All values below are estimates from a machine-learned model of what the named method would give, not calculations or measurements. Some random noise has been added.

For Rh(111) on delafossite-type PtCoO2(01-12) with N at 7.2 atoms per nm² trapped beneath the film (remark: this method has passed no lab check, and failed one on pairs that react), we find the surrogate r2SCAN+rVV10 separation energy per unit area (after relaxation, impurity kept on the side that minimizes the energy) to be 1.5 J/m2.
Q: What is the surrogate HSE06 binding energy for one Au atom in an interstitial position next to As at a site normally held by Al in LaAlO3 (remark: all defects neutral)? A: 3.8 eV.
Property: solute segregation energy (energy with the dopant at its preferred interface site less that with it in the semiconductor); system: a single Ge atom replacing Si in the interfacial region of Nb (bcc)/Si(110) (remark: an idealized interface); surrogate r2SCAN value: -0.3 eV.
Surrogate r2SCAN predicts the solute segregation energy (energy with the dopant at its preferred interface site less that with it in the semiconductor) for Sb (arsenic type) on Si(001) with one Sn atom in place of a host Si atom at the interface (remark: an idealized interface) to be -0.4 eV.
Note that the surrogate r2SCAN bulk-to-interface transfer energy (dopant energy at the best interface site minus that in the semiconductor) for the vanadium interstitial at the plane of contact between Yb and Si(001) (remark: an idealized interface) is -1.3 eV.
For the pair binding energy (energy of the isolated neutral defects minus that of the neutral pair) for Pd on a host lattice site and Te on a host lattice site in adjacent positions in the Ge lattice, the surrogate HSE06 value is 2.4 eV.
The neutral complex binding energy for the Cr-on-Si substitution directly beside Nb at a site normally held by Ge in SiGe, ordered as zinc blende (the real alloy is random), according to surrogate HSE06, is 2.4 eV.
For reference, the surrogate HSE06 pair binding strength (energy by which the neutral pair lies below its separate neutral constituents) for Ge (Fd-3m) containing a substitutional Zn atom and a single Mn interstitial as nearest neighbours is 1.4 eV.
The surrogate r2SCAN+rVV10 number for the relaxed separation energy per unit area of Ni(001) deposited over B at 0.62 monolayer coverage on TiO2-ended cubic perovskite-type BaTiO3(001) (remark: this method failed a lab check: a work of adhesion's change between two substrates) is 2.3 J/m².
